Rough figures, taken from calculations and perturbed at random.

The approximate PBE0 prediction for the transition level above valence band (+1/0) of Be substituting for Al next to a N monovacancy in AlN is about 2.22 eV.
For Ge substituting for La next to Y substituting for La in hexagonal La2O3 (P-3m1) (remark: Ge_La–Y_La(-1) has rearranged away from the named sites; the host may rearrange around Ge_La–Y_La(-1); the host may rearrange around Ge_La–Y_La(-3)), we find the approximate r2SCAN transition level above valence band (-1/-3) to be 3.5 eV.
Method: approximate HSE06; property: transition level above valence band (-1/-2); structure: Be on B's site next to C on As's site in cubic BAs (F-43m); value: 0.63 eV.
Approximate HSE06 transition level above valence band (+1/0) for N substituting for O next to a F interstitial defect in α-quartz SiO2 (P3_221) (remark: N_O–F_i can rearrange into a lower defect): about 1.85 eV.
Checked the approximate PBE0 transition level above valence band (+1/-1) for C substituting for O next to La substituting for Hf in monoclinic ordered Hf0.5Zr0.5O2 (Pc, chemically ordered alloy) and got 3.81 eV.
Approximate PBE0 predicts the transition level above valence band (+1/-1) for a H interstitial defect in alpha-quartz SiO2 (P3_221) to be about 5.58 eV.
In approximate PBE0, the transition level above valence band (+2/0) associated with interstitial H next to interstitial H in cubic Sc2O3 (Ia-3) is 3.76 eV.
Using approximate HSE06, we find that the transition level above valence band (-1/-3) for La substituting for Hf next to Sr substituting for Hf in monoclinic HfO2 (P2_1/c) (remark: the host may rearrange around La_Hf–Sr_Hf(-1)) is about 2.03 eV.
Approximate HSE06 predicts the transition level above valence band (+2/+1) for Y substituting for Ti next to an O monovacancy in anatase TiO2 (I4_1/amd) (remark: Y_Ti–v_O(+1) is lower with its parts further apart) to be about 0.73 eV.
If you need the transition level above valence band (+2/+1) for Ge substituting for Si next to the C self-interstitial in 4H-SiC (P6_3mc), approximate r2SCAN gives 1.2 eV.
Within the approximate r2SCAN approximation, the transition level above valence band (+1/0) for C on O's site next to interstitial H in α-quartz SiO2 (P3221) takes the value 1.5 eV.
Entry for P substituting for Ge next to a Si monovacancy in zinc-blende Si0.5Ge0.5 (chemically ordered alloy): approximate HSE06 transition level above valence band (+1/0) = -0.29 eV.
In the approximate r2SCAN description of Si on C's site next to vanadium (V, which isn't a vacancy) on Si's site in 4H-SiC (P63mc), the transition level above valence band (+1/0) is 0.99 eV.
